Estimated by a model fitted to DFT

formula, theory, remark, result
CuSe2 (010)/Ca2Ge (001), ML-estimated r2SCAN+rVV10, this method failed a lab check: work of separation, work of interfacial separation 1.9 J m-2
I-42d CuInTe2(110) on P42/mnm GeO2(110), ML-estimated r2SCAN+rVV10, -, work of interfacial separation 0.76 J m-2
Li2SiO3 (100) with a Hf (0001) overlayer, ML-estimated r2SCAN+rVV10, this method failed a lab check: a work of adhesion's change between two substrates, work of separation (WoS) 0.97 J m-2
LaSn3 (110)/SiTe2 (10-10), ML-estimated r2SCAN+rVV10, -, work of interfacial separation 1.12 J m-2
Fd-3m LaRu2(100) on P-62m TaN(10-11), ML-estimated r2SCAN+rVV10, -, work of interfacial separation 3.49 J m-2
Cmcm ScGe(111) on R-3m CdCl2(0001), ML-estimated r2SCAN+rVV10, this method failed a lab check: work of separation, work of interfacial separation 0.32 J m-2
Fm-3m VN(100) on Pm-3n Nb3Pt(110), ML-estimated r2SCAN+rVV10, -, work of interfacial separation 3.81 J m-2
Nb (110)/BaAg5 (10-10), ML-estimated r2SCAN+rVV10, -, work of interfacial separation 2.51 J m-2
I4/mmm Gd2BiO2(103) on P-4m2 InGaP2(100) [zincblende (110)], ML-estimated r2SCAN+rVV10, this method failed a lab check: work of separation, work of interfacial separation 0.89 J m-2
HoTl (110)/GeSb2Te4 (0001), ML-estimated r2SCAN+rVV10, this method failed a lab check: work of separation, work of interfacial separation 1.18 J m-2
Cmcm CaTi2O4(010) on C2/m As2Te3(100), ML-estimated r2SCAN+rVV10, this method failed a lab check: work of separation, work of interfacial separation 1.17 J m-2
Si2N2O (110)/CaTiO3 (100), ML-estimated r2SCAN+rVV10, -, work of interfacial separation 1.45 J m-2
FePt (101)/ZrIr3 (100), ML-estimated r2SCAN+rVV10, -, work of interfacial separation 4.37 J m-2
ZnSe (110)/LiO (0001), ML-estimated r2SCAN+rVV10, -, work of interfacial separation 0.51 J m-2
R-3m RbLuSe2(0001) on P63mc MgTe(11-20), ML-estimated r2SCAN+rVV10, -, work of interfacial separation 0.23 J m-2
C54-type TiSi2 (010) with a Ti (0001) overlayer, ML-estimated r2SCAN+rVV10, "this method has passed no lab check, and failed one on pairs that react", work of separation (WoS) 4.17 J m-2